ML-r2SCAN+rVV10 gives Hg1 Mg2 Se3 in Cc a phonon free energy at 600 K of -185 meV/atom.
ML-r²SCAN predicts that O18 Sr7 Y6 Zr1 in P-1 has a phonon free energy at 600 K of -81 meV/atom.
ML-r²SCAN gives Cs4Si2Hg2SbP6 in P-1 a phonon free energy at 600 K of -195 meV/atom.
ML-r²SCAN predicts that YTm3Lu2Si3 in P-62m has a phonon free energy at 600 K of -184 meV/atom.
ML-r²SCAN predicts that Fe1 Hg2 Pb1 S4 in I-42m has a phonon free energy at 600 K of -209 meV/atom.
ML-r²SCAN predicts that pyrochlore Ca2Sb2O7 has a phonon free energy at 600 K of -35 meV/atom.
ML-r2SCAN+U+rVV10 predicts that ordered Zn0.75Cd0.25I2 in R-3m has a phonon free energy at 600 K of -263 meV/atom.
ML-r²SCAN predicts that K1 N2 Ta1 in P4/nmm has a phonon free energy at 600 K of -79 meV/atom.
ML-r²SCAN gives Cr4 P1 Pt7 Se8 in P63mc a phonon free energy at 600 K of -168 meV/atom.
ML-r2SCAN+rVV10 gives S4 Sn1 Sr2 in Ama2 a phonon free energy at 600 K of -161 meV/atom.
ML-r²SCAN gives Dy2GeO4(OH)2 in C2/c a phonon free energy at 600 K of 5 meV/atom.
ML-r²SCAN gives Ba1 Cu1 O7 Te2 in Ama2 a phonon free energy at 600 K of -59 meV/atom.